In place of calculations or measurements, all entries below give a machine-learned model's estimate of what the named method would yield. Some random noise has been added.

Property: relaxed work of separation; system: the Ni(111)/IrO2(110) (rutile structure) interface with Si at a coverage of 0.40 ML (remark: not checked against measurements); estimated r2SCAN value: about 3.21 J/m2.
In estimated r2SCAN, the separation energy per unit area (after relaxation, impurity kept on the side that minimizes the energy) associated with CoAl(110) deposited over S at 2.4 atoms per nm² on Hf-ended aluminium diboride-type HfB2(0001) (remark: not checked against measurements) is about 2.5 J/m².
For W(110) on Pd2Si(11-21) (Fe2P structure) with 13.2 O atoms per square nanometre between them (remark: this method has passed no lab check, and failed one on pairs that react), the relaxed separation energy per unit area expected from estimated r2SCAN+rVV10 is about 0.9 J/m².
For W(110) deposited over H impurities at 6.2e14 cm⁻² on La2SiO5(-101) (X1 oxyorthosilicate structure) (remark: not checked against measurements), the estimated r2SCAN relaxed separation work (lower of the values for leaving the impurity on the film or on the substrate) is 0.5 J/m².
Evaluating the relaxed separation energy per unit area for Sn(100) deposited over 5.3 atoms/nm² of Si on TiSi2(001) (C49 structure) (remark: this method has passed no lab check, and failed one on pairs that react) with estimated r2SCAN+rVV10 gives 1.2 J/m2.
Going by estimated r2SCAN+rVV10, the interfacial work of separation (both surfaces relaxed, impurity retained by the one that binds it more strongly) for a layer of Mo(110) on a substrate of β-YF3-type YF3(010) with O impurities at 6.0e14 cm⁻² sandwiched between them (remark: this method failed a lab check: a work of adhesion's change between two substrates) should be about 1.0 J/m2.
